Estimated by a model fitted to DFT

baddeleyite-type HfO₂, Ta_Hf–Liᵢ pair; estimated HSE06 (remark: shallow levels aren't counted); (0/-1) level relative to the valence band maximum: 5.58 eV